A fitted model's guesses for real and hypothetical materials (not first-principles results).

| Formula | Theory | Remark | Young's modulus (Y) [GPa] |
|---|---|---|---|
| amorphous Ca0.36Si0.34B0.3O1.49 | ML-r²SCAN+rVV10 | a learned potential made the glass | 62 |
| amorphous Sb0.39Te0.35Co0.26 | ML-r²SCAN+rVV10 | a learned potential made the glass | 38 |
| amorphous Bi0.49Zn0.44Mg0.07O1.25 | ML-r²SCAN+rVV10 | a learned potential made the glass | 55 |
| amorphous Al72Ba14Ca14 oxide | ML-r²SCAN+rVV10 | a learned potential made the glass | 94 |